ML-DFT-PBEsol predicts that Ho5Mg3Zr3AlIn9 (P3m1) (remark: 4f moments left out) has a magnetic moment per atom of 0.000 μB per atom.

ML-DFT (r2SCAN) predicts that KBF$_{4}$ (Pnma) has an elastic anisotropy index Aᵁ of 1.01.

ML-DFT (r2SCAN) predicts that ScP2Pt (Cmcm) has a bulk modulus of 129 GPa.

ML-DFT (r2SCAN) predicts that CaRhMgAl$_{2}$ (P4/nmm) (remark: probably metallic, and in good metals electrons carry most of the heat) has a minimum phonon thermal conductivity of 0.811 W m⁻¹ K⁻¹.